| formula | functional | remark | work of separation W_sep [J/m^2] |
|---|---|---|---|
| tetragonal Ba2ZrO4(001) deposited on orthorhombic ruthenium diboride (001), coincidence cell 4 | ML-r²SCAN+rVV10 | this method failed a lab check | 1.5 |